Estimates for ideal, clean interfaces

{"compound": "Fm-3m Ir2P(111) on P-3m1 Ta2C(10-10)", "method": "ML-predicted r2SCAN+rVV10", "work of separation W_sep [J m-2]": 5.51}
{"compound": "Co2AlSi2(01-11) covered by Tb(0001)", "method": "ML-predicted r2SCAN+rVV10", "work of separation W_sep [J m-2]": 3.38}
{"compound": "Cu3Au(110) covered by SrRuO3(010)", "method": "ML-predicted r2SCAN+rVV10", "work of separation W_sep [J m-2]": 2.29}
{"compound": "Ti3SiC2(0001) covered by Nb(110)", "method": "ML-predicted r2SCAN+rVV10", "work of separation W_sep [J m-2]": 4.8}